Hf3SiO8 (P-1), (-112) surface plane, from the bulk band edges by ML-DFT-r2SCAN -> VBM depth below vacuum 7.56 eV
Na2LiAu3 (P6_3/mmc) by ML-DFT-r2SCAN -> E_form -0.40 eV atom⁻¹